Surrogate-model predictions

amorphous Zr54Pb46 oxide | ML-r²SCAN+rVV10 (remark: a learned potential made the glass) | formation energy relative to the pure elements -2.7 eV atom⁻¹
melt-quenched amorphous zirconium yttrium aluminum barium oxide (Y/(Zr+Y+Al+Ba) = 0.2, Al/(Zr+Y+Al+Ba) = 0.15, Ba/(Zr+Y+Al+Ba) = 0.14) | ML-r²SCAN+rVV10 (remark: a learned potential made the glass) | formation energy relative to the pure elements -3.6 eV atom⁻¹
melt-quenched amorphous Hf-C-Co-N (31 at.% C, 24 at.% Co and 7 at.% N, balance Hf, density 1.963 g/cm³) | ML-r²SCAN+rVV10 (remark: a learned potential made the glass) | formation energy relative to the pure elements -0.4 eV atom⁻¹
amorphous Ge44Sn29In27 oxide | ML-r²SCAN+rVV10 (remark: a learned potential made the glass) | formation energy relative to the pure elements -1.7 eV atom⁻¹